Estimates for ideal, clean interfaces

surrogate r2SCAN+rVV10 gives P63mc GaN(11-20) on R-3c Fe2O3(01-12) a W$_{sep}$ of 2.84 J/m2.
surrogate r2SCAN+rVV10 predicts that P-31m PbSb2O6(11-20) on P63/mmc BaNiO3(10-10) has a W$_{sep}$ of 0.66 J/m2.